Estimates for ideal, clean interfaces

crystal  functional  remark  result
NaBr(100) [Fm3̄m] on top of LaCuOS(001) [P4/nmm]  ML-estimated r²SCAN+rVV10  -  ideal work of separation (W_sep) 0.7 J/m²
P-3m1 SiTe2(0001) on Fd-3m Si(100)  ML-estimated r²SCAN+rVV10  this method failed a lab check: work of separation  ideal work of separation (W_sep) 1.2 J/m²
MoN(101̄0) [P6₃mc] on top of ZrSiS(001) [P4/nmm]  ML-estimated r²SCAN+rVV10  -  ideal work of separation (W_sep) 1 J/m²
NbP(001) [I4₁md] on top of Sn(101) [I4₁/amd]  ML-estimated r²SCAN+rVV10  -  ideal work of separation (W_sep) 2.9 J/m²
Ac(110) [Fm3̄m] on top of Cr(110) [Im3̄m]  ML-estimated r²SCAN+rVV10  -  ideal work of separation (W_sep) 2.2 J/m²
Sb₂Te(0001) [P3̄m1] on top of Y₂C(101̄4) [R3̄m]  ML-estimated r²SCAN+rVV10  -  ideal work of separation (W_sep) 2 J/m²
Im-3m Mo(110) on R-3m RbPrSe2(10-14)  ML-estimated r²SCAN+rVV10  this method failed a lab check: work of separation  ideal work of separation (W_sep) 1.5 J/m²
Ga₂AsP(100) [P4̄m2] [zincblende (110)] on top of La₃TaO₇(001) [Cmcm]  ML-estimated r²SCAN+rVV10  -  ideal work of separation (W_sep) 1.3 J/m²
Pt₃Sn(111)/Ti-terminated Ti₂SnC(0001) (211 MAX structure)  ML-estimated r²SCAN+rVV10  this method has passed no lab check, and failed one on pairs that react  separation work 4.9 J/m²
Cu₃Au(100) [Pm3̄m] on top of SrSn(001) [Cmcm]  ML-estimated r²SCAN+rVV10  -  ideal work of separation (W_sep) 1.9 J/m²
LaLuO₃(100) [Pnma] on top of RbErO₂(0001) [R3̄m]  ML-estimated r²SCAN+rVV10  -  ideal work of separation (W_sep) 0.3 J/m²
P6/mmm LaCu2(10-11) on P213 ZrOS(110)  ML-estimated r²SCAN+rVV10  this method failed a lab check: work of separation  ideal work of separation (W_sep) 1.5 J/m²